Estimates, from a fitted model

For each compound: ML-estimated band gap [eV]; ML-estimated enthalpy of formation [eV atom⁻¹]
LiCaV0.56P0.44O4 = 3.82 -2.89
Na4.59Al0.41TeO6 = 3.80 -1.95
CaGeN2 = 3.71 -0.84
CsRb2BiCl6 = 3.30 -1.76
La2V2BrO9 = 3.39 -2.85
Cu0.46Co2.54O4 = 0.98 -1.22
rhombohedral CuBaS2 (space group R-3m, no. 166) = 1.36 -1.33
KNdGe0.1Si0.9S4 = 3.48 -1.65
La0.75Ti1.25N0.66O2.28 = 1.05 -3.07
La2NiTe4 = 0.39 -1.31
Ba6In2Se11Sn = 2.07 -1.66
Hg0.05Ba0.95Ag2GeSe4 = 1.54 -0.79
cubic K3TbI6 (space group Fm-3m, no. 225) = 3.66 -1.67
ZnY0.06Nd0.94F3 = 4.50 -3.39
BaGa2Te4 = 1.41 -0.92
Lu0.9Tm0.1VO4 = 3.73 -3.15
BeIn2Se4 = 2.09 -0.72
Sm1.95B0.05Ir2O7 = 0.22 -2.29
Y2(CN2)3 = 4.11 -0.83
RbAgIn2GeS6 = 2.64 -0.75
As1.52Bi2.48MgS7 = 1.28 -0.50
Ge0.98Hf0.0025Zr0.0025Te = 0.64 -0.23
C8H22N2OBi2I7.9Br0.1 = 1.59 -0.20
PAsNO6 = 4.11 -1.39
Mg3CdP4Ge = 1.79 -0.52
La2Y5F21 = 9.49 -4.47
Mo0.98Pt0.02Se2 = 1.43 -0.78
Nb1.95Ta0.05O5 = 3.36 -2.82
Zn6O5Br2 = 3.67 -1.63
K0.99Rb0.01SnSb = 0.54 -0.39
Na2Ir0.89Ru0.11O3 = 0.43 -1.45
Y2SiO4Se = 3.34 -3.34